tetragonal BaFe8Ge7Te16 (P4/mmm, no. 123) was studied in ML-r2SCAN meta-GGA, where its shear modulus equals 32.9 GPa.

Within ML-r2SCAN meta-GGA, cubic Sc4RhIn3 (Im-3m, no. 229) is found to have a shear modulus of 34.8 GPa.

cubic Ni3VTe4 (P-43m, no. 215) was studied in ML-r2SCAN meta-GGA, where its shear modulus equals 20.3 GPa.

triclinic Ba16Hf15TeO48 (P1, no. 1) was studied in ML-r2SCAN meta-GGA, where its shear modulus equals 89 GPa.